## a-Al0.82Hf0.18O1.59
ML-r2SCAN+rVV10 results
remark: a learned potential made the glass
mass per unit volume: 4.66 g/cc

## a-As19Ge28Se16Te37
ML-r2SCAN+rVV10 results
remark: a learned potential made the glass
mass per unit volume: 5.05 g/cc

## Co57Ti17W26 metallic glass
ML-r2SCAN meta-GGA results
remark: a learned potential made the glass
mass per unit volume: 11.50 g/cc

## a-Hf0.38Si0.36Ti0.26O2
ML-r2SCAN+rVV10 results
remark: a learned potential made the glass
mass per unit volume: 5.31 g/cc

## amorphous Sr oxynitride with 42% N
ML-r2SCAN+rVV10 results
remark: a learned potential made the glass
mass per unit volume: 4.07 g/cc

## Fe62P17Y21 metallic glass
ML-r2SCAN meta-GGA results
remark: a learned potential made the glass
mass per unit volume: 6.11 g/cc

## a-Ta0.38Zr0.26Ba0.21Ti0.15O1.98
ML-r2SCAN+rVV10 results
remark: a learned potential made the glass
mass per unit volume: 6.22 g/cc

## amorphous Hf69Cu19Al12 oxide
ML-r2SCAN+rVV10 results
remark: a learned potential made the glass
mass per unit volume: 8.47 g/cc

## a-Si0.93Hf0.07O2
ML-r2SCAN+rVV10 results
remark: a learned potential made the glass
mass per unit volume: 2.59 g/cc

## a-Al18Se64Si18
ML-r2SCAN+rVV10 results
remark: a learned potential made the glass
mass per unit volume: 3.50 g/cc

## amorphous Al55Ge45 oxide
ML-r2SCAN+rVV10 results
remark: a learned potential made the glass
mass per unit volume: 3.82 g/cc

## a-Ti0.76Al0.24O1.88
ML-r2SCAN+rVV10 results
remark: a learned potential made the glass
mass per unit volume: 3.78 g/cc